Cu$_2$NiMn$_3$O$_8$ (R-3m, no. 166) was studied in ML-r²SCAN+U, where its net magnetization equals 0.638 T. Sc5CoAu4 (P4/mmm) was studied in ML-r2SCAN meta-GGA, where its average interband ε₂ between 800 and 2500 nm equals 20.8.